Machine-learned estimates follow: all values approximate what the named method would give, and none is a calculation or measurement. Some random noise has been added.

The surrogate r2SCAN prediction for the work of separation (relaxed separated slabs minus the joined interface, per unit area, with the impurity on its preferred side) of the Au(111)/BaSO4(100) (baryte structure) junction incorporating 6.1e14 C atoms per square centimetre (remark: not checked against measurements) is about 0.4 J/m².
Modelling the Ba(110)-on-calcium hexaboride-type LaB6(111) interface carrying an amount of C equivalent to 2.25 ML (remark: this method has passed no lab check, and failed one on pairs that react) with surrogate r2SCAN+rVV10, one finds that the relaxed separation work is 0.8 J/m².
Surrogate r2SCAN+rVV10 puts the relaxed separation work for the interface between Cr(110) and TiN(110) (rock salt structure) containing S at 0.58 monolayer coverage (remark: this method has passed no lab check, and failed one on pairs that react) at about 1.7 J/m2.
For the RuAl(110)/tungsten carbide-type MoC(10-10) stack with 4.1 atoms of Mg per square nanometre between the layers (remark: this method has passed no lab check, and failed one on pairs that react), the work of adhesion (energy per area to part the interface into relaxed surfaces, leaving the impurity where the energy is lower) at the surrogate r2SCAN+rVV10 level of theory is 2.5 J/m2.
As for W(110) on B-ended CuAl2-type Mo2B(001) with a sheet density of 3.3e14 O atoms per cm² trapped beneath the film (remark: not checked against measurements), the relaxed work of adhesion with surrogate r2SCAN comes out at 3.14 J/m2.
For a system consisting of the Fe(110)/rock salt-type NaCl(110) interface with H at 9.1 atoms per nm² (remark: not checked against measurements), the surrogate r2SCAN interfacial work of separation is 0.2 J/m².
System: RuAl(110) on fluorite-type CaF2(110) with C at a coverage of 2/3 ML where the two meet (remark: not checked against measurements); functional: surrogate r2SCAN; relaxed film-substrate work of separation: 0.41 J/m².
With the surrogate r2SCAN+rVV10 functional, the relaxed separation energy per unit area for an interface holding 0.64 ML of N between Ni(001) and LiF(110) (rock salt structure) (remark: this method failed a lab check: a work of adhesion's change between two substrates) works out to 0.50 J/m².
